Neural-network predictions for real and hypothetical materials:

Bi6 O12 Te1 (space group R-3), manganese atom occupying a bismuth lattice site, in the growth regime where the defect forms most readily
functional: ML-r²SCAN+rVV10 with HSE06 band edges
remark: further charges may be stable
formation energy for EF in the middle of the band gap: 1.4 eV